A fitted model's guesses.

[ML-r²SCAN+rVV10] C20H30Cl8O8 (P-1): hole mass = 12 m_e
[ML-r²SCAN with HSE06 band edges] MnSi/GaAs (001) (remark: this method failed a lab check): electron barrier = 0.6 eV
[ML-r2SCAN] Mg/AlN (000-1): interface energy = 1.3 J/m²
[ML-r2SCAN] largely disordered NiPb on a-Al2O3, interfacial oxygen 7 nm⁻² (remark: a learned potential made the glass): unrelaxed work of separation = 1.7 J/m²
[ML-r²SCAN+rVV10] Cs2NaBAs2 (Ibam): shear modulus = 11 GPa
[ML-r2SCAN] Ca5Zn2 (C2/c): shear modulus = 10 GPa
[ML-r2SCAN] Lu4BeAl4ZnO14 (C2/m): bulk modulus = 185 GPa
[an ML model of the study of adsorption in HSE06+D4 (starting from r²SCAN's structures)] HfSnO3 (0001) (R-3): adsorption energy of H by HSE06+D4 = 1.4 eV
[ML-r2SCAN] K2SeOF4 (Cmcm): predicted band gap = 5.7 eV
[ML-r²SCAN with HSE06 band edges] Ni4ZnO5 (C2/m), interstitial Zn, in the growth that favours it most (remark: further charges may be stable): formation energy with Fermi level in mid gap = 4.7 eV
[ML-r2SCAN] Ti3Be2Ag6F22 (C222): electronic permittivity = 2.7
[ML-r²SCAN with HSE06 band edges] Zn2BeO3 (Imm2), In on Zn's site, in the growth that favours it most (remark: further charges may be stable): formation energy with Fermi level in mid gap = 0.0 eV
[an ML model of a learned potential] amorphous Sc63La21Ge9Ta7 oxide: density = 4.9 g/cm³
[ML-r2SCAN] NbY3 (Pm-3m), (111) surface: adsorption energy of S by r2SCAN = -3.9 eV
[ML-r²SCAN+rVV10] B-terminated Mo2B (001) with a Re (0001) overlayer (remark: this method failed a lab check): work of separation = 5.3 J/m²
[ML-r2SCAN] Ni2Ge/GaN (10-10): interface energy = 1.7 J/m²